# Properties predicted by machine learning for known or invented materials (not calculations)

formula	symmetry	theory	bulk modulus [GPa]
monoclinic Cd₂Na₃O₆Os	C2/m	ML-r2SCAN meta-GGA	97
monoclinic Al₃₅Ga₅NbSc₁₆Y₇	Cm	ML-r2SCAN meta-GGA	87